Provenance: each value below was estimated by a machine-learned model emulating the named method, and none was calculated or measured. Some random noise has been added.

With exchange and correlation described by ML-r2SCAN+rVV10, the work of adhesion (energy per area to part the interface into relaxed surfaces, leaving the impurity where the energy is lower) for the Nb(110)/La2O3(0001) boundary decorated with hydrogen impurities at 3.2e14 cm⁻² (remark: this method failed a lab check: a work of adhesion's change between two substrates) is 1.3 J m-2.
ML-r2SCAN work of separation (relaxed separated slabs minus the joined interface, per unit area, with the impurity on its preferred side) for Ir(111)/CaSnO3(001) with 1.1e15 atoms/cm² of magnesium between film and substrate (remark: not checked against measurements): 2.75 J m-2.
If ML-r2SCAN+rVV10 is used for Bi(0001) deposited over 8.2 atoms/nm² of boron on YVO4(100) (remark: this method failed a lab check: a work of adhesion's change between two substrates), the resulting separation energy per unit area (after relaxation, impurity kept on the side that minimizes the energy) is about 0.3 J m-2.
For a layer of Mg(0001) on a substrate of TiB(101) with 1.7 atoms of oxygen per square nanometre sandwiched between them (remark: this method has passed no lab check, and failed one on pairs that react), ML-r2SCAN+rVV10 gives the impurity-modified work of separation as 2.2 J m-2.
If ML-r2SCAN+rVV10 is used for the interface between In(101) and tetragonal zirconia-structured HfO2(101) containing titanium impurities at 1.2e15 cm⁻² (remark: this method failed a lab check: a work of adhesion's change between two substrates), the resulting work of separation (relaxed separated slabs minus the joined interface, per unit area, with the impurity on its preferred side) is 2.61 J m-2.
When Nb-ended NbB2(0001) covered first with chlorine at a coverage of 0.89 ML and then with Al(111) (remark: this method has passed no lab check, and failed one on pairs that react) is treated with ML-r2SCAN+rVV10, the work of adhesion (energy per area to part the interface into relaxed surfaces, leaving the impurity where the energy is lower) is 1.2 J m-2.
In this work, the relaxed work of separation for W(110) bonded to quartz-structured SiO2(0001) with a sheet density of 7.3e14 sulfur atoms per cm² in between (remark: this method failed a lab check: a work of adhesion's change between two substrates) at the ML-r2SCAN+rVV10 level is 0.36 J m-2.
Note that the ML-r2SCAN relaxed adhesion energy (work per area to split the interface, minimized over which surface keeps the impurity) for Cu(111)/α-cristobalite-structured SiO2(101) with sulfur impurities at 1.1e15 cm⁻² between film and substrate (remark: not checked against measurements) is about 0.2 J m-2.
The predicted work of adhesion (energy per area to part the interface into relaxed surfaces, leaving the impurity where the energy is lower) for a layer of Rh(111) on a substrate of α-silicon nitride-structured Si3N4(0001) with 5.8e14 boron atoms per square centimetre sandwiched between them (remark: this method failed its lab check), using ML-r2SCAN+rVV10, is 3.4 J m-2.
The predicted relaxed interfacial work of separation for Os(0001) in contact with RuSi(110) across an interface containing oxygen at a dose of 1.4e15 cm^-2 (remark: not checked against measurements), using ML-r2SCAN, is 0.9 J m-2.
Within ML-r2SCAN+rVV10, the work of separation (relaxed separated slabs minus the joined interface, per unit area, with the impurity on its preferred side) for the Cr(110)/Zr-ended Zr2SnC(0001) boundary decorated with 0.56 ML of sulfur (remark: this method has passed no lab check, and failed one on pairs that react) comes to 2.7 J m-2.
The ML-r2SCAN interfacial work of separation for a film of Ca(111) on TiSi(210) with an amount of boron equivalent to 0.27 ML at the interface (remark: not checked against measurements) is about 1.77 J m-2.
